Machine-learning estimates, not calculations

Calculations on the Fd-3m HfW2(111)/I4/mmm TiAl3(001) interface with estimated r²SCAN+rVV10 yield a work of separation of 4.99 J/m².